Estimates from a network trained on simulations for materials that may not exist (not calculations):

Ba4GeI4 (C2/m) was studied in ML-r2SCAN+rVV10, where its conduction-band effective mass equals 0.49 m_e. Within an ML model of the study of a defect (r2SCAN+rVV10, against HSE06's band edges), an Ag interstitial defect (Ag_i) in monoclinic Bi2S3 (C2/m) (remark: further charges may be stable) is found to have a ΔEf of the defect at midgap under optimal growth conditions for its formation of -0.12 eV. Within ML-HSE06, an O self-interstitial (O_i) in cubic In2O4W (Fd-3m) (remark: further charges may be stable) is found to have a (+/0) CTL above the VBM of 0.45 eV. Within ML-r2SCAN+rVV10, palladium silicide (10-10) (P-62m) deposited on platinum (111) (Fm-3m), lattice match 2 (remark: this method failed a lab check) is found to have a work of separation W_sep of 3.95 J/m².